## AlAsSb (43.75% Sb)/In0.8125Ga0.1875As0.5P0.5 heterojunction (substrate: Al0.4375Ga0.5625Sb(001))
ML-HSE06 + SOC results
remark: this method failed a lab check
valence band discontinuity ΔEv (positive if higher in the first layer): 0.0 eV

## Si0.8125Ge0.1875/Al0.25Ga0.75As on In0.25Ga0.75As(110)
ML-HSE06 + SOC results
remark: this method failed a lab check
valence band discontinuity ΔEv (positive if higher in the first layer): 0.2 eV

## AlAsSb (31.25% Sb)/InAlAs (12.5% In) heterojunction (substrate: Ge(110))
ML-HSE06 + SOC results
remark: this method failed a lab check
valence band discontinuity ΔEv (positive if higher in the first layer): 0.5 eV

## In0.375Ga0.625As0.8125Sb0.1875/AlAsSb (43.75% Sb) heterojunction (substrate: InP(001))
ML-HSE06 + SOC results
remark: this method failed a lab check
valence band discontinuity ΔEv (positive if higher in the first layer): 0.3 eV

## AlAs/In0.4375Al0.5625P0.625Sb0.375 on InP(110)
ML-HSE06 + SOC results
remark: this method failed a lab check
valence band discontinuity ΔEv (positive if higher in the first layer): -0.4 eV

## Hg0.375Cd0.625S0.0625Se0.9375/InAlAs (12.5% In) heterojunction (substrate: InP(110))
ML-HSE06 + SOC results
remark: this method failed a lab check
valence band discontinuity ΔEv (positive if higher in the first layer): -0.1 eV

## Si0.875Ge0.125/Si0.1875Ge0.8125 on Si0.75Ge0.25(001)
ML-HSE06 + SOC results
remark: this method failed a lab check
valence band discontinuity ΔEv (positive if higher in the first layer): -0.7 eV

## InGaAs (18.75% In)/In0.75Ga0.25As0.125P0.875 heterojunction (substrate: AlP(001))
ML-HSE06 + SOC results
remark: this method failed a lab check
valence band discontinuity ΔEv (positive if higher in the first layer): 0.4 eV